# Predictions of a model fitted to DFT for materials that may not exist (not calculations)

With ML-r2SCAN with HSE06 band edges, we obtain for the point defect Baᵢ in BaPb₂WC₄O₁₆ in P-1, #2 (under the most favorable growth conditions for the defect) (remark: further charges may be stable) a formation energy for EF in the middle of the band gap of 2.17 eV.
Calculations on HgW2Se2S2 in P-3m1 with ML-DFT (r2SCAN) (remark: without LO-TO splitting) yield an ω_max(Γ) of 422 cm^-1.